Surrogate-model predictions

## AsS2(100) (P21) grown on Rb2S3(110) (Cmc21)
surrogate r²SCAN+rVV10 results
interface separation energy: 0.36 J/m²

## CaO(100) (Fm-3m) grown on NaBr(110) (Fm-3m)
surrogate r²SCAN+rVV10 results
interface separation energy: 0.39 J/m²

## Ca2Si(011) (Pnma) grown on NdAlO3(10-14) (R-3c)
surrogate r²SCAN+rVV10 results
interface separation energy: 1.31 J/m²

## Pm(0001) (P63/mmc) grown on ScB2(10-11) (P6/mmm)
surrogate r²SCAN+rVV10 results
interface separation energy: 2.6 J/m²

## CsS(101) (Immm) grown on TiO2(112) (I41/amd)
surrogate r²SCAN+rVV10 results
interface separation energy: 0.33 J/m²

## Ir(111) coating on fluorite-type ThO2(110)
surrogate r²SCAN+rVV10 results
remark: this method failed a lab check: a work of adhesion's change between two substrates
work of interfacial separation per unit area: 1.35 J/m²

## TbVO4(110) (I41/amd) grown on AgCl(110) (Fm-3m)
surrogate r²SCAN+rVV10 results
interface separation energy: 0.56 J/m²

## SrCaSn(100) (Pnma) grown on LiTa3O8(110) (C2/c)
surrogate r²SCAN+rVV10 results
interface separation energy: 1.2 J/m²

## P63/mmc AlTi4N3(0001) on P-1 HfZrO4(110) [baddeleyite (110)]
surrogate r²SCAN+rVV10 results
remark: this method failed a lab check: work of separation
interface separation energy: 2.43 J/m²

## MnGa(001) (P4/mmm) grown on MgSiAs2(101) (I-42d)
surrogate r²SCAN+rVV10 results
remark: this method failed a lab check: work of separation
interface separation energy: 2.09 J/m²

## Sc(0001) on HfC(001) (rock salt structure)
surrogate r²SCAN+rVV10 results
remark: this method has passed no lab check, and failed one on pairs that react
work of interfacial separation per unit area: 2.81 J/m²

## Pd2Si(0001) (P-62m) grown on Ag(111) (Fm-3m)
surrogate r²SCAN+rVV10 results
interface separation energy: 2.24 J/m²

## Pmmn Cu3Ge(001) on P4/mmm Ba2Nb5O9(001)
surrogate r²SCAN+rVV10 results
interface separation energy: 1.37 J/m²

## Pt(001) coating on scheelite-type HfGeO4(001)
surrogate r²SCAN+rVV10 results
remark: this method failed a lab check: a work of adhesion's change between two substrates
work of interfacial separation per unit area: 0.95 J/m²

## P6/mmm YSi2(11-20) on P6/mmm LaCu2(10-11)
surrogate r²SCAN+rVV10 results
interface separation energy: 2.1 J/m²

## HfMo2(100) (Fd-3m) grown on ScGe2(010) (Cmcm)
surrogate r²SCAN+rVV10 results
interface separation energy: 4.59 J/m²